Li2InSi in F-43m; ML-r2SCAN meta-GGA; plasmonic figure of merit −ε′/ε″ at 633 nm: 0.00
Y12Sc6CSN2O2 in Pmm2; ML-r2SCAN meta-GGA; speed of sound (transverse waves): 3.13 km s⁻¹
Pnma IrSi(101) on Pm-3m VIr3(111); ML-r2SCAN+rVV10; shortest nearest-neighbor distance across the interface: 2.37 angstrom
BaCu2SnSe4 in P21; ML-r2SCAN shifted to the HSE06 gap; Δn(λ → ∞): 0.157
Ca2Ir4Ga3Zn in P-4m2; ML-r2SCAN meta-GGA; density of electronic states at ε_F: 0.344 per eV per atom
BeTa2Sb2O9 in C2/c; ML-r2SCAN meta-GGA; hole Fröhlich coupling constant: 4.3
Mn15GaFeSn in Cmmm; ML-r2SCAN meta-GGA; T_vis of a 10 nm film: 28.1 %
Np3AgS in P-3; ML-r2SCAN meta-GGA; resistivity–mean free path product along the best axis: 26.4 ×10⁻¹⁶ Ω m²
Sc2LiGa3 in P6_3/mmc, neutral lithium vacancy (V_Li), in the lithium-rich limit; ML-r2SCAN meta-GGA; defect formation energy (no ionic relaxation): 1.08 eV
CaNbSiO5 in C2/c; ML-HSE06 hybrid DFT; density ρ: 4.02 g/cm³
UNb2CoGeCO12 in P-1; ML-r2SCAN+U; saturation magnetisation μ_0M_s: 0.027 T
CsV2Cu6O12 in P-6m2; ML-r2SCAN+U; predicted derivative of the smallest direct gap with respect to ln V: 0.15 eV
P8H21C8N3 in R3m; ML-r2SCAN+rVV10 shifted to the HSE06 gap; Abbe number V_d: 29.8
NaIn5Te8 in C2; ML-r2SCAN+rVV10 shifted to the HSE06 gap; absorption threshold for vertical transitions at α = 10 μm⁻¹: 2.29 eV
Ga3AsO7 in C222_1; ML-r2SCAN shifted to the HSE06 gap; predicted onset energy in excess of the band gap E_g: 0.546 eV
Nd8Sc4Al3Cu3Bi6 in R-3m; ML-r2SCAN meta-GGA; volume-normalized absorption cross section of a small nanosphere in water (700–1350 nm): 5.58 μm²/μm³
SrNd2MgS2O7 in Cmc2_1; ML-r2SCAN meta-GGA; highest thickness coupling coefficient k_t²: 0.63 %
Ag5Tm4Sn4S16F in I-4; ML-r2SCAN meta-GGA; max. thickness-shear k²: 2.5 %
Hf4Ir5Zn in P4/mmm; ML-r2SCAN meta-GGA; density of states at the Fermi level with spin-orbit coupling: 0.472 per eV per atom
6H-B Ba3NiSb2O9; ML-r2SCAN+U; m_e*[001]: 0.40 m0
Ca2MgAs2 in Amm2; ML-r2SCAN+rVV10 and r2SCAN; largest thin-film piezoelectric coefficient e_31,f: 0.63 C m⁻²
Nb8Pt in I4/mmm; ML-r2SCAN meta-GGA; Poisson coefficient: 0.358
Ba4Pt2Ag in Cm; ML-r2SCAN meta-GGA; formation energy per atom including spin-orbit coupling: -0.55 eV per atom
P2_1/m HfTe3(001)/I4/m Ga2Te5(121); ML-r2SCAN+rVV10; interface dipole potential step ΔV: -0.18 eV
CsCeO4 in P2_1/c; ML-r2SCAN meta-GGA; FM stabilisation energy against the most favourable competing order: -2 meV per magnetic atom
Sc3PdHf3Si2 in P2/c; ML-r2SCAN meta-GGA (remark: probably metallic, and in good metals electrons carry most of the heat); minimum lattice thermal conductivity κ_min: 0.758 W/(m·K)
NaZr6Ba3B6N12In6 in P-62m; ML-r2SCAN meta-GGA; V/N: 16.9 Å³/atom
CuGa6GeO16 in Pmmn; ML-r2SCAN+U; highest magnetic moment on any atom: 0.68 μB
Sr2Ir4GeSb3 in P-4m2; ML-r2SCAN meta-GGA; reflectivity (633 nm): 53.5 %
C22H24O16Y2 in P-1; ML-r2SCAN+rVV10; v_l: 4.37 km s⁻¹
C7H11Cl3O in P-1; ML-r2SCAN+rVV10 shifted to the HSE06 gap; refractive index at a wavelength of 589 nm: 1.64
LaH2Br in R-3m; ML-r2SCAN+rVV10; net magnetization: 0.000 Bohr magnetons per atom